Crystal, Space group, Theory, ε_s
trigonal V₂CoCaNa₂O₈, "P-3, No. 147", ML-r2SCAN+U and HSE06, 10.1
monoclinic Rh₃Ti₄Sr₃O₂₀, "Pm, No. 6", ML-PBEsol+U, 42.6